Approximate values from a learned model (not simulated directly):

Task: estimate the ML-HSE06+D3 result for As2Se2S (space group R-3m).
Answer: low-frequency dielectric constant 204

Q: What does ML-r²SCAN+U and HSE06 give for triclinic Ca₂GaCo₃Cu₃F₁₈ (space group P-1)?
A: The low-frequency dielectric constant is 7.3.

Task: estimate the ML-r²SCAN and r²SCAN+rVV10 result for Ga4Cu6Bi2Se3S9 (space group P1).
Answer: low-frequency dielectric constant 15.2

Task: estimate the ML-r²SCAN result for monoclinic RbTlSe₅ (space group P2/c).
Answer: low-frequency dielectric constant 16.5

Q: What does ML-r²SCAN give for triclinic USe₂O₉ (space group P-1)?
A: The low-frequency dielectric constant is 7.1.

Q: What does ML-r²SCAN and r²SCAN+rVV10 give for triclinic RbBi₂Br₇ (space group P-1)?
A: The low-frequency dielectric constant is 12.6.

Task: estimate the ML-r²SCAN and r²SCAN+rVV10 result for triclinic K₃BaBrO₃ (space group P-1).
Answer: low-frequency dielectric constant 8.9

Task: estimate the ML-r²SCAN result for AlIrS (space group Pmn21).
Answer: low-frequency dielectric constant 21.6

Task: estimate the ML-r²SCAN and r²SCAN+rVV10 result for monoclinic Ge₂Se₃S₃ (space group Pm).
Answer: low-frequency dielectric constant 7.1

Q: What does ML-r²SCAN give for Br2AsP (space group R3m)?
A: The low-frequency dielectric constant is 8.6.

Q: What does ML-r²SCAN give for monoclinic Ca₂SiSO₆ (space group Pc)?
A: The low-frequency dielectric constant is 8.1.

Q: What does ML-r²SCAN give for triclinic La₄Th₃Cu₄GeO₁₆ (space group P-1)?
A: The low-frequency dielectric constant is 19.9.

Task: estimate the ML-r²SCAN result for trigonal LaGaTeO₆ (space group P-31c).
Answer: low-frequency dielectric constant 14.2

Task: estimate the ML-r²SCAN and r²SCAN+rVV10 result for orthorhombic NaInBr₄ (space group P2₁2₁2₁).
Answer: low-frequency dielectric constant 6.52

Task: estimate the ML-r²SCAN and r²SCAN+rVV10 result for orthorhombic Ba₃Sn₂Te₆Se₉ (space group P2₁2₁2).
Answer: low-frequency dielectric constant 18.3

Task: estimate the ML-r²SCAN result for Al2Zn2CdGa4O12 (space group P212121).
Answer: low-frequency dielectric constant 10.5

Task: estimate the ML-r²SCAN result for trigonal Th₂Pa₂O₉ (space group P-3m1).
Answer: low-frequency dielectric constant 26.5

Q: What does ML-r²SCAN+rVV10 give for monoclinic Li₄PbSi₂Se₆ (space group C2)?
A: The low-frequency dielectric constant is 18.7.

Task: estimate the ML-r²SCAN and r²SCAN+rVV10 result for C16H17IO3 (space group P-1).
Answer: low-frequency dielectric constant 3.94

Q: What does ML-r²SCANh give for hexagonal Ti₃PbO₈ (space group P6₃)?
A: The low-frequency dielectric constant is 53.5.

Q: What does ML-r²SCAN and r²SCAN+rVV10 give for MgCdBe2S4 (space group Pc)?
A: The low-frequency dielectric constant is 7.8.

Task: estimate the ML-r²SCAN result for Ba2SrSi3Ge3O12 (space group C2/c).
Answer: low-frequency dielectric constant 9.1

Task: estimate the ML-r²SCAN+U and HSE06 result for monoclinic Ba₃Ta₆Ti₂MnBi₆O₂₇ (space group C2/c).
Answer: low-frequency dielectric constant 52.4

Q: What does ML-HSE give for BaZnCa2(AlO3)2F2 (space group P-3)?
A: The low-frequency dielectric constant is 13.5.